Machine-learning estimates, not calculations

## P42/mnm IrO2(100) on Pnma SnSe(100)
ML-r2SCAN+rVV10 results
remark: this method failed a lab check: work of separation
W_sep: 1.59 J m⁻²

## Sr(111) on TiSi2(111) (C54 structure)
ML-r2SCAN+rVV10 results
remark: this method has passed no lab check, and failed one on pairs that react
W_sep: 1.81 J m⁻²

## Ba2PdF6(100) covered by Li3TaO4(001)
ML-r2SCAN+rVV10 results
W_sep: 1.09 J m⁻²

## CuPd(110)/N-terminated MoN(11−20) interface
ML-r2SCAN+rVV10 results
remark: this method has passed no lab check, and failed one on pairs that react
W_sep: 2.01 J m⁻²

## V2Se9(110) covered by Co2MnSi(110)
ML-r2SCAN+rVV10 results
remark: this method failed a lab check: work of separation
W_sep: 1.84 J m⁻²

## Pnma PtSi(101) on I4/mmm XeF2(101)
ML-r2SCAN+rVV10 results
remark: this method failed a lab check: work of separation
W_sep: 1.46 J m⁻²

## Ibam SiSe2(010) on I4/mmm K2UO4(001)
ML-r2SCAN+rVV10 results
W_sep: 0.2 J m⁻²

## Pnma ThS2(001) on I4/mcm KInTe2(100)
ML-r2SCAN+rVV10 results
W_sep: 0.61 J m⁻²

## Dy2O2Te(101) covered by AcH2(111)
ML-r2SCAN+rVV10 results
remark: this method failed a lab check: work of separation
W_sep: 1.19 J m⁻²

## Fm-3m Ni(100) on Im-3m Nb(100)
ML-r2SCAN+rVV10 results
W_sep: 4.38 J m⁻²

## I41md NbAs(101) on I4/mmm MoSi2(001)
ML-r2SCAN+rVV10 results
W_sep: 2.8 J m⁻²

## AgAlSe2(110) covered by PtSn(10-10)
ML-r2SCAN+rVV10 results
remark: this method failed a lab check: work of separation
W_sep: 1.18 J m⁻²